Estimates for ideal, clean interfaces

Task: estimate the ML-estimated r2SCAN+rVV10 result for Pt (100)/TiO (001).
Answer: work per unit area to separate the interface into two free surfaces 4.35 J/m^2

Task: estimate the ML-estimated r2SCAN+rVV10 result for CuZn (110)/Y2Si2O7 (111) (thortveitite type) (remark: this method failed a lab check: a work of adhesion's change between two substrates).
Answer: reversible work per unit area to separate the interface into two free surfaces 0.76 J/m^2

Task: estimate the ML-estimated r2SCAN+rVV10 result for P-3m1 TiSe2(0001) on Fm-3m ZrB12(110).
Answer: work per unit area to separate the interface into two free surfaces 1.11 J/m^2

Q: What does ML-estimated r2SCAN+rVV10 give for NbIr3 (110)/CaZrO3 (100) (remark: this method failed a lab check: work of separation)?
A: The work per unit area to separate the interface into two free surfaces is 2.66 J/m^2.

Q: What does ML-estimated r2SCAN+rVV10 give for I4/mmm TiH2(101) on Pnma PtGe(011)?
A: The work per unit area to separate the interface into two free surfaces is 1.53 J/m^2.

Q: What does ML-estimated r2SCAN+rVV10 give for AlInP2 (001) [zincblende (100)]/BaSrTi2O6 (110) [perovskite (100)]?
A: The work per unit area to separate the interface into two free surfaces is 1.2 J/m^2.

Task: estimate the ML-estimated r2SCAN+rVV10 result for hexagonal Co (10-11)/Ag3Sn (001).
Answer: work per unit area to separate the interface into two free surfaces 2.65 J/m^2

Q: What does ML-estimated r2SCAN+rVV10 give for Fm-3m ThSe(100) on Pa-3 PdAs2(100)?
A: The work per unit area to separate the interface into two free surfaces is 2.25 J/m^2.

Task: estimate the ML-estimated r2SCAN+rVV10 result for InBi (001)/Pb (100).
Answer: work per unit area to separate the interface into two free surfaces 0.65 J/m^2

Q: What does ML-estimated r2SCAN+rVV10 give for Pnma Mg2SiO4(010) on Fm-3m Rb2Se(110)?
A: The work per unit area to separate the interface into two free surfaces is 0.9 J/m^2.

Task: estimate the ML-estimated r2SCAN+rVV10 result for PtTe (0001)/CuAl (001).
Answer: work per unit area to separate the interface into two free surfaces 1.25 J/m^2

Q: What does ML-estimated r2SCAN+rVV10 give for Cmcm ScGe(010) on I4/mcm TiSb2(101)?
A: The work per unit area to separate the interface into two free surfaces is 1.6 J/m^2.